Machine-learning estimates, not calculations

estimated HSE06 gives Mo on Ga's site next to interstitial Li in beta-Ga2O3 (space group C2/m) a binding energy of the complex for Mo(Ga)^0 + Li(i)^+1 -> (Mo(Ga)–Li(i))^+1 (positive means attraction) of 0.08 eV.

surrogate HSE06 predicts that the P(Si)-S(C) complex in 3C-carborundum (space group F-43m, no. 216) (remark: shallow levels aren't counted) has a (+3/+2) defect level above the top of the valence band of 1.56 eV.

ML-predicted HSE06 predicts that Cu on Ga's site next to Ge on Ga's site in zinc-blende GaAs (space group F-43m) has a binding energy of the complex for neutral defects (positive means attraction) of 1.52 eV.

ML-HSE06 gives the C(S)-Se(S) complex in 2H-tungsten(IV) sulfide a binding energy of the complex for C(S)^-2 + Se(S)^0 -> (C(S)–Se(S))^-2 (positive means attraction) of 0.05 eV.

ML-estimated r²SCAN predicts that Ta migration by the vacancy mechanism in Al2O3 (space group R-3c) (corundum, on Al's site, paired with a vacancy of Al, charge -1) has a migration barrier of 2.8 eV.

ML-HSE06 gives diffusion of interstitial vanadium in cubic scandium sesquioxide (Sc2O3) (space group Ia-3, no. 206) (bixbyite, 5+ charge state) a migration barrier of 1.97 eV.

surrogate r²SCAN predicts that C migration by the vacancy mechanism in Ta (space group Im-3m) (bcc, on Ta's site, paired with a vacancy of Ta) has a migration barrier of 1.42 eV.

ML-HSE06 predicts that the Sb(Ga)-V(P) complex in gallium monophosphide (GaP) has a binding energy of the complex for Sb(Ga)^0 + V(P)^-1 -> (Sb(Ga)–V(P))^-1 (positive means attraction) of 2.02 eV.

estimated HSE06 gives the Cr(i)-F(i) complex in bixbyite diindium trioxide (space group Ia-3, no. 206) a binding energy of the complex for Cr(i)^+1 + F(i)^-1 -> (Cr(i)–F(i))^0 (positive means attraction) of 0.69 eV.

ML-predicted HSE06 gives the Nb(Be)-H(i) complex in wurtzite beryllium monoxide (space group P6_3mc, no. 186) (remark: shallow levels aren't counted) a (−1/−2) defect level above the top of the valence band of 8.29 eV.

ML-predicted HSE06 gives the C(Hf)-Si(Hf) complex in monoclinic ordered Hf0.5Zr0.5O2 (space group Pc, no. 7) (an ordered alloy) (remark: shallow levels aren't counted) a (+3/+2) defect level above the top of the valence band of 0.73 eV.

ML-HSE06 predicts that the La(Ga)-Li(i) complex in gallium mononitride (GaN) has a binding energy of the complex for neutral defects (positive means attraction) of 0.19 eV.

estimated HSE06 predicts that Ca on Zn's site next to Na on Zn's site in wurtzite ZnO (space group P63mc) has a binding energy of the complex for neutral defects (positive means attraction) of 0.08 eV.

ML-HSE06 gives a Si substitutional paired with a vanadium substitutional in germanium (Ge) a binding energy of the complex for Si(Ge)^0 + vanadium(Ge)^-1 -> (Si(Ge)–vanadium(Ge))^-1 (positive means attraction) of -0.01 eV.

ML-estimated HSE06 gives S on N's site next to interstitial Cr in wurtzite AlN (space group P63mc) a binding energy of the complex for S(N)^+1 + Cr(i)^0 -> (S(N)–Cr(i))^+1 (positive means attraction) of 0.32 eV.

ML-predicted HSE06 gives the Cd(Hf)-F(O) complex in ferroelectric orthorhombic hafnium(IV) oxide a binding energy of the complex for neutral defects (positive means attraction) of 5.24 eV.

ML-estimated r²SCAN gives diffusion of interstitial La in hexagonal tungsten(IV) selenide (WSe2) (space group P6_3/mmc, no. 194) (bulk 2H, 3+ charge state) a migration barrier of 1.72 eV.

ML-HSE06 predicts that Cr in an interstitial position paired with vanadium in an interstitial position in elemental silicon (Si) has a binding energy of the complex for Cr(i)^+1 + vanadium(i)^0 -> (Cr(i)–vanadium(i))^+1 (positive means attraction) of 1.03 eV.

ML-HSE06 gives the F(O)-Sc(Si) complex in alpha-quartz silicon(IV) oxide (remark: shallow levels aren't counted) a (+1/0) defect level above the top of the valence band of 0.47 eV.

surrogate HSE06 gives the Cl(O)-Nb(Zr) complex in monoclinic zirconium(IV) oxide (remark: shallow levels aren't counted) a (−1/−2) defect level above the top of the valence band of 5.14 eV.

ML-r²SCAN predicts that diffusion of interstitial N in cubic calcium difluoride (CaF2) (space group Fm-3m, no. 225) (fluorite-type, neutral charge state) has a migration barrier of 0.58 eV.

estimated r²SCAN gives Ba migration by the interstitial mechanism in GaSb (space group F-43m) (zinc-blende, charge +2) a migration barrier of 1.31 eV.

estimated HSE06 gives the Si(Y)-Li(i) complex in bixbyite yttrium sesquioxide (remark: shallow levels aren't counted) a (−1/−2) defect level below the bottom of the conduction band of 0.46 eV.

ML-predicted HSE06 gives the Mg(Ge)-S(O) complex in alpha-quartz germanium(IV) oxide (space group P3_121, no. 152) a binding energy of the complex for Mg(Ge)^-2 + S(O)^0 -> (Mg(Ge)–S(O))^-2 (positive means attraction) of 0.48 eV.